Estimates for ideal, clean interfaces

{"compound": "fluorite-type PtIn2 (111) deposited on hexagonal Na3As (0001)", "method": "ML-estimated r2SCAN+rVV10", "remark": "this method failed a lab check: work of separation", "work per unit area to separate the interface into two free surfaces [J/m²]": 0.8}